Output of a DFT surrogate for real and hypothetical materials (not first-principles results).

When La2ZnGe2 (#12) is calculated with ML-r²SCAN, the ΔEf is -0.81 eV atom⁻¹. When Ba2Ca2P2O(101) surface (#139) is calculated with ML-r2SCAN+rVV10, the VBM depth below vacuum is 2.64 eV. When Ca2Co3Si5 (#128) is calculated with ML-r²SCAN, the modulus of rigidity is 78 GPa. We ran ML-r2SCAN with hybrid band edges on a-Sm0.8Si0.2O1.6 on GaN (remark: a learned potential made the glass; this method failed a lab check; 4f levels left out) and found that its conduction-band offset (Sm0.8Si0.2O1.6 minus GaN) is 1.88 eV.